Machine-learning estimates for possibly hypothetical materials (not first-principles results):

an ML model of a dielectric-dependent hybrid + spin-orbit coupling gives Ba0.5Pb0.5HfO3/PbSnO3 on KNbO3(001) (remark: this method failed a lab check) an electron barrier from the first layer into the second of -0.81 eV. an ML model of a dielectric-dependent hybrid + spin-orbit coupling predicts that the Ca0.5Pb0.5Zr0.5Sn0.5O3–YInO3 heterointerface, pseudomorphic on NdScO3(001) (remark: this method failed a lab check) has an electron barrier from the first layer into the second of -0.24 eV.